To the reader: each result here is what a machine-learned model estimates the named functional would give, not a calculation or measurement. Some random noise has been added.

ML-predicted r2SCAN | a substitutional gallium atom in the interfacial region of Pd/Ge (100) (remark: an idealized interface) | interfacial segregation energy (energy at the preferred interface site, taking the semiconductor interior as zero) | -0.5 eV
System: an interface between Li and Si (100) containing one arsenic atom in place of a host Si atom (remark: an idealized interface); functional: ML-predicted r2SCAN; segregation energy (minimum dopant energy over interface sites minus its energy within the semiconductor): about -1.31 eV.
ML-predicted r2SCAN interface segregation energy for indium occupying one Ge site at the junction of Y3Si5 and Ge (111) (remark: an idealized interface): -0.1 eV.
As for interstitial silver at the Zr3Au (relaxed from COD 1510331)/Ge (100) interface (remark: an idealized interface), the energy of segregation (dopant at the optimal interface site minus dopant in the semiconductor) with ML-predicted r2SCAN comes out at -2.3 eV.
